Estimates, from a fitted model

# ML-estimated Knoop hardness [GPa]; ML-estimated formation enthalpy per atom [eV/atom]; ML-estimated temperature of fusion [kelvin]; ML-estimated volume modulus [GPa]
ScTe<sub>3</sub>, 1.45 -0.87 1254 42
Pd0.87Ru0.13, 1.08 0.04 1606 200
GeSn<sub>2</sub>, 3.37 0.01 658 54
Hg<sub>7</sub>Mg<sub>4</sub>, 1.23 -0.19 670 48
ScRh<sub>3</sub>B<sub>0.6</sub>C<sub>0.4</sub>, 8.7 -0.72 1868 220
O<sub>9</sub>Ru<sub>2</sub>V<sub>2</sub>, 7.6 -1.77 1316 90
MoW<sub>0.98</sub>Co<sub>0.02</sub>C<sub>2</sub>, 21.7 -0.20 2956 380
HoMn6Si6, 12.2 -0.43 1685 160
O<sub>4</sub>TeZn, 7.4 -1.38 1333 160
Ir<sub>4</sub>Pd<sub>2</sub>SiTi<sub>2</sub>, 9.4 -0.79 1954 260
ErRuN2, 14.4 -0.96 2009 220
BaCr2P2, 4.53 -0.79 1725 66
AgCo<sub>4</sub>Pb<sub>3</sub>Sr<sub>2</sub>, 2.74 -0.10 1048 58
Rb<sub>3</sub>Na<sub>0.8</sub>Au<sub>0.2</sub>Se<sub>2</sub>, 0.64 -1.19 965 18
Ta<sub>0.57</sub>Ti<sub>0.43</sub>C, 30.9 -0.91 3537 300
B<sub>1.1</sub>Rh<sub>0.95</sub>Pt<sub>0.05</sub>, 15.5 -0.39 1869 270
cobalt tetraphosphide, 11.8 -0.41 1394 140
HgAsS, 0.89 -0.16 698 27
ScNbTa, 2.99 -0.03 1942 120
LuAs0.7P0.3 (space group Fm-3m), 6.5 -1.57 2638 90
Cu<sub>5</sub>Ge<sub>2</sub>Zr, 4.86 -0.29 1324 130
Cu<sub>5</sub>O<sub>7</sub>Si<sub>2</sub>, 5.3 -1.63 1289 110
Ho2Ta2Cl2O7 (space group C2/m), 5.2 -3.30 1895 110
C<sub>5</sub>CoScTaTiZr, 20.9 -0.73 2489 240
AlH9Mg3 (space group P42/n), 3.63 -0.19 825 45
Ti<sub>0.78</sub>Hf<sub>0.11</sub>Zr<sub>0.099</sub>Pd<sub>0.011</sub>NiSn, 6.2 -0.60 1564 130
Al<sub>3</sub>Co<sub>5</sub>O<sub>12</sub>, 16.9 -2.13 2125 230
AuPrNi, 3.50 -0.53 1347 90
AlMnPt2, 4.15 -0.78 1734 190
Al<sub>8</sub>Cd<sub>12</sub>Ge<sub>17</sub>O<sub>58</sub>, 9.7 -2.14 1584 150
Ba<sub>2</sub>Ga<sub>5</sub>InS<sub>15</sub>Si<sub>2</sub>, 4.29 -1.21 1323 43